Surrogate-model predictions for known or invented materials:

We ran ML-r2SCAN+rVV10 on non-crystalline C:H (7 at.% H, 3.455 g/cc) (remark: a learned potential made the glass) and found that its formation energy per atom is 0.54 eV atom⁻¹. We ran ML-r2SCAN on non-crystalline Fe-P-B (29 at.% P and 25 at.% B, balance Fe) (remark: a learned potential made the glass) and found that its formation energy per atom is -0.03 eV atom⁻¹. We ran ML-r2SCAN+rVV10 on non-crystalline B7N3 (2.391 g/cc) (remark: a learned potential made the glass) and found that its formation energy per atom is -0.41 eV atom⁻¹. We ran ML-r2SCAN+rVV10 on amorphous Si53Co47 oxide (remark: a learned potential made the glass) and found that its formation energy per atom is -2.49 eV atom⁻¹. We ran ML-r2SCAN+rVV10 on amorphous Zn75Hf11Sb11Ga3 oxide (remark: a learned potential made the glass) and found that its formation energy per atom is -1.90 eV atom⁻¹. We ran ML-r2SCAN+rVV10 on non-crystalline Nb-La-O (cation ratio Nb:La = 79:21) (remark: a learned potential made the glass) and found that its formation energy per atom is -3.06 eV atom⁻¹. We ran ML-r2SCAN on a-Co-B-Ca (39 at.% B and 9 at.% Ca, balance Co) (remark: a learned potential made the glass) and found that its formation energy per atom is -0.05 eV atom⁻¹. When amorphous Hf45Mg27La24Ta4 oxide is calculated with ML-r2SCAN+rVV10 (remark: a learned potential made the glass), the formation energy per atom is -3.55 eV atom⁻¹. We ran ML-r2SCAN+rVV10 on non-crystalline Se-Ge-Te-As (36 at.% Ge, 17 at.% Te and 9 at.% As, balance Se) (remark: a learned potential made the glass) and found that its formation energy per atom is -0.07 eV atom⁻¹. When non-crystalline silicon germanium lutetium oxide (Si0.54Ge0.35Lu0.11O1.945) is calculated with ML-r2SCAN+rVV10 (remark: a learned potential made the glass), the formation energy per atom is -2.58 eV atom⁻¹. We ran ML-r2SCAN+rVV10 on non-crystalline Te-Se-Si-Ga (29 at.% Se, 18 at.% Si and 5 at.% Ga, balance Te) (remark: a learned potential made the glass) and found that its formation energy per atom is -0.15 eV atom⁻¹. We ran ML-r2SCAN+rVV10 on non-crystalline hafnium lutetium zirconium aluminum oxide (Hf0.64Lu0.13Zr0.12Al0.11O1.88) (remark: a learned potential made the glass) and found that its formation energy per atom is -3.69 eV atom⁻¹. We ran ML-r2SCAN+rVV10 on non-crystalline (Si0.81Sn0.19)O2 (remark: a learned potential made the glass) and found that its formation energy per atom is -2.69 eV atom⁻¹. When non-crystalline Ni-N-Sc (45 at.% N and 4 at.% Sc, balance Ni) is calculated with ML-r2SCAN (remark: a learned potential made the glass), the formation energy per atom is 0.09 eV atom⁻¹. We ran ML-r2SCAN+rVV10 on non-crystalline silicon potassium tantalum oxide (Si0.43K0.39Ta0.18O1.505) (remark: a learned potential made the glass) and found that its formation energy per atom is -2.82 eV atom⁻¹. We ran ML-r2SCAN+rVV10 on non-crystalline Te-Ag (19 at.% Ag, balance Te) (remark: a learned potential made the glass) and found that its formation energy per atom is 0.08 eV atom⁻¹. We ran ML-r2SCAN+rVV10 on non-crystalline silicon tantalum lithium oxide (Si0.75Ta0.15Li0.1O1.925) (remark: a learned potential made the glass) and found that its formation energy per atom is -2.93 eV atom⁻¹. We ran ML-r2SCAN+rVV10 on amorphous C82H10B8 at 2.943 g/cm³ (remark: a learned potential made the glass) and found that its formation energy per atom is 0.54 eV atom⁻¹. When amorphous N57B33C10 at 2.818 g/cm³ is calculated with ML-r2SCAN+rVV10 (remark: a learned potential made the glass), the formation energy per atom is -0.84 eV atom⁻¹. When amorphous Al0.44Si0.32Y0.19Hf0.05O1.69 is calculated with ML-r2SCAN+rVV10 (remark: a learned potential made the glass), the formation energy per atom is -3.29 eV atom⁻¹. When non-crystalline bismuth(III) oxide is calculated with ML-r2SCAN+rVV10 (remark: a learned potential made the glass), the formation energy per atom is -1.26 eV atom⁻¹. When non-crystalline Ge-Te-Sb (25 at.% Te and 8 at.% Sb, balance Ge) is calculated with ML-r2SCAN+rVV10 (remark: a learned potential made the glass), the formation energy per atom is 0.14 eV atom⁻¹. When non-crystalline Ti7N3 (2.341 g/cc) is calculated with ML-r2SCAN+rVV10 (remark: a learned potential made the glass), the formation energy per atom is -1.03 eV atom⁻¹. When non-crystalline zinc aluminum silicon tin oxide (Zn0.7Al0.19Si0.06Sn0.05O1.205) is calculated with ML-r2SCAN+rVV10 (remark: a learned potential made the glass), the formation energy per atom is -2.03 eV atom⁻¹. When amorphous Si62Ta38 oxide is calculated with ML-r2SCAN+rVV10 (remark: a learned potential made the glass), the formation energy per atom is -2.98 eV atom⁻¹. When non-crystalline Te-Sn-Ca (28 at.% Sn and 22 at.% Ca, balance Te) is calculated with ML-r2SCAN+rVV10 (remark: a learned potential made the glass), the formation energy per atom is -0.60 eV atom⁻¹. We ran ML-r2SCAN+rVV10 on amorphous Ge38Ag26Ta36 (remark: a learned potential made the glass) and found that its formation energy per atom is 0.13 eV atom⁻¹. We ran ML-r2SCAN on amorphous Fe42Co41B17 (remark: a learned potential made the glass) and found that its formation energy per atom is 0.02 eV atom⁻¹. We ran ML-r2SCAN+rVV10 on non-crystalline hafnium barium oxide (Hf0.58Ba0.42O1.58) (remark: a learned potential made the glass) and found that its formation energy per atom is -3.55 eV atom⁻¹. When amorphous Ge27Te45Se28 is calculated with ML-r2SCAN+rVV10 (remark: a learned potential made the glass), the formation energy per atom is -0.04 eV atom⁻¹. We ran ML-r2SCAN+rVV10 on amorphous Ge49Ga26In25 oxide (remark: a learned potential made the glass) and found that its formation energy per atom is -1.80 eV atom⁻¹. We ran ML-r2SCAN+rVV10 on amorphous Zr82Ta18 oxide (remark: a learned potential made the glass) and found that its formation energy per atom is -3.54 eV atom⁻¹.